Estimated by a model fitted to DFT

ordered Hf<sub>0.5</sub>Zr<sub>0.5</sub>O<sub>2</sub> (space group Pc), defect pair of a Si-for-O substitution and a C-for-Hf substitution, an ordered alloy | ML-hybrid DFT (HSE06) (remark: shallow levels aren't counted) | (6+/4+) charge transition level above the VBM: 2.01 eV
monoclinic ZrO2 (space group P21/c), Be on Zr's site next to F on O's site | surrogate hybrid DFT (HSE06) (remark: shallow levels aren't counted) | (+/-) charge transition level above the VBM: 1.18 eV
beta-silicon carbide, defect pair of a Cl-for-C substitution and a Cl-for-C substitution | surrogate hybrid DFT (HSE06) (remark: shallow levels aren't counted) | (6+/4+) charge transition level above the VBM: 0.26 eV
c-boron nitride, defect pair of a Re-for-B substitution and an O-for-N substitution | ML-hybrid DFT (HSE06) (remark: shallow levels aren't counted) | (3+/2+) charge transition level above the VBM: 1.33 eV